Within ML-r2SCAN+rVV10, amorphous W26Se64Te10 (remark: a learned potential made the glass) is found to have a CN_avg of 4. Sb49Ge12Se39 glass was studied in ML-r2SCAN+rVV10 (remark: a learned potential made the glass), where its CN_avg equals 3.